Estimates from a network trained on simulations for possibly hypothetical materials (not first-principles results):

amorphous Sb56Zn24Ga20 oxide by ML-r²SCAN+rVV10 (remark: a learned potential made the glass) -> mass density (ρ) 5.88 g/cc
GeAsSb glass (atomic ratio Ge:As:Sb = 2:12:86) by ML-r²SCAN+rVV10 (remark: a learned potential made the glass) -> mass density (ρ) 5.99 g/cc